TaSe2 contact to ML SnSe2 / ML-r²SCAN+rVV10 / unrelaxed work of separation 0.24 J/m²
ZrTe2 contact to ML GeS / ML-r²SCAN+rVV10 / unrelaxed work of separation 0.28 J/m²